These calculated values have been blurred a little, so none is exact

Within approximate HSE, a nearest-neighbor Sn_Ga–H_i pair in zinc-blende GaAs (F-43m, no. 216) is found to have a binding energy for neutral pair from neutral constituents (> 0 is attractive) of 1.43 eV.